ML estimates for possibly hypothetical materials (not calculations):

When Y₃FeSi₂Ni₂O₁₂ [P1̄, #2] is calculated with ML-r2SCAN+U, the electron effective mass is 30 m_e.
We ran ML-r2SCAN+rVV10 on Rb₂CuTh₂S₆ [C2/m, #12] and found that its electron effective mass is 4.9 m_e.